Machine-learning estimates, not calculations

{"compound": "Pm-3m YPt3(110) on Fm-3m Al(100)", "method": "ML-estimated r2SCAN+rVV10", "interface separation energy [J m⁻²]": 4.62}
{"compound": "O-ended PdCoO2 (0001) (delafossite type) with an Al (001) overlayer", "method": "ML-estimated r2SCAN+rVV10", "remark": "this method has passed no lab check, and failed one on pairs that react", "work of interfacial separation per unit area [J m⁻²]": 4.39}
{"compound": "cubic NaCl (100)/tetragonal La2O2Te (102) interface", "method": "ML-estimated r2SCAN+rVV10", "interface separation energy [J m⁻²]": 0.61}
{"compound": "hexagonal Ta2GaC (0001)/NaCl-type NdTe (100) interface", "method": "ML-estimated r2SCAN+rVV10", "interface separation energy [J m⁻²]": 2.17}